Surrogate-model predictions

{"compound": "diamond-cubic Ge", "space_group": "Fd-3m", "system": "Fe interstitial neighboring a substitutional C atom", "method": "ML-predicted HSE06", "remark": "shallow levels aren't counted", "(+/0) defect level below the bottom of the conduction band [eV]": 0.28}
{"compound": "beta-Ga2O3", "space_group": "C2/m", "system": "Be on Ga's site next to Ni on Ga's site", "method": "estimated HSE06", "remark": "shallow levels aren't counted", "(0/-) defect level below the bottom of the conduction band [eV]": 2.58}
{"compound": "HfO2", "space_group": "Pca2_1", "system": "W on the Hf site neighboring Si on the O site", "method": "estimated HSE06", "remark": "shallow levels aren't counted", "(4+/2+) defect level below the bottom of the conduction band [eV]": 3.61}
{"compound": "wurtzite AlN", "space_group": "P63mc", "system": "Mn on Al's site next to O on N's site", "method": "estimated HSE06", "remark": "shallow levels aren't counted", "(0/-) defect level below the bottom of the conduction band [eV]": 0.17}